Formula; Space group; Theory; Result
YScTe2S2; P1; ML-r2SCAN and PBEsol; ionic permittivity 11.5
CsYMgBr6; P312; ML-r2SCAN with spin–orbit coupling; r2SCAN gap with the coupling 4.78 eV
K2PbGeCl6; R3; ML-r2SCAN shifted to the HSE06 gap with spin–orbit coupling; refractive index at 589 nm 2.00
Cu2ScMg; P4/mmm; ML-r2SCAN; interband ε2 (1 eV) 18.9
Ga2Cu3Ba; Cmcm; ML-r2SCAN; interband ε2 (3 eV) 10.9
Au9Al6Eu2Sr; Cmcm; ML-r2SCAN; interband ε2 (2 eV) 13.9
Sn3Ru4Nb; R-3m; ML-r2SCAN; unscreened plasma energy of free electrons 2.56 eV
MgSi3Ni2O9; P1; ML-r2SCAN+U shifted to the HSE06 gap; efficiency of an ideal solar cell 0.5 μm thick by direct absorption 0.0 %